Estimates for ideal, clean interfaces

- Ni$_{2}$Ge(001) [Pnma] on top of InAs(110) [F$\bar{4}$3m]: estimated r²SCAN+rVV10 (remark: this method failed a lab check: work of separation) ideal work of separation 2.13 J/m^2
- Ni$_{3}$S$_{2}$(10$\bar{1}$1) [R32] on top of CsBr(110) [Pm$\bar{3}$m]: estimated r²SCAN+rVV10 (remark: this method failed a lab check: work of separation) ideal work of separation 0.36 J/m^2